These calculated values have been blurred a little, so none is exact

We ran approximate HSE06 on Ca on Ga's site next to a vacancy of O in β-Ga2O3 (C2/m) and found that its +3/+2 level, VBM-referenced is 0.39 eV. When Au on Si's site next to S on Si's site in silicon is calculated with approximate HSE06, the binding energy evaluated at mid-gap is 1.68 eV. When carbon replacing a nitrogen atom next to substitutional silicon on the nitrogen sublattice in beta-Si3N4 (P63/m) is calculated with approximate HSE06, the binding energy of the pair in charge state -2 is -0.38 eV. When the 1NN complex of the Ti-on-Hf substitution with Sr at a site normally held by Hf in HfZrO4 (Pc) (an ordered alloy) is calculated with approximate HSE06 (remark: the host may rearrange around Sr_Hf–Ti_Hf(0)), the charge-neutral pair binding energy is 0.71 eV. We ran approximate HSE06 on the C_O substitutional defect in the first coordination shell of one S atom in place of a host O atom in α-quartz SiO2 (remark: the host may rearrange around C_O–S_O(+2)) and found that its binding energy of the +2 complex is 2.27 eV. We ran approximate HSE06 on a complex of a fluorine atom occupying an oxygen site and strontium replacing a lanthanum atom in rhombohedral LaAlO3 and found that its neutral complex dissociation energy is 5.53 eV. When a complex of a sulfur atom occupying a nitrogen site and substitutional zirconium on the aluminum sublattice in wurtzite AlN (P63mc) is calculated with approximate HSE06, the binding energy (positive if they attract) (between neutral defects) is 0.88 eV. When substitutional fluorine on the oxygen sublattice next to nitrogen on the oxygen site in baddeleyite (ZrO2) is calculated with approximate HSE06, the fixed-charge binding energy for F_O(0) + N_O(-1) → F_O–N_O(-1) is 0.44 eV.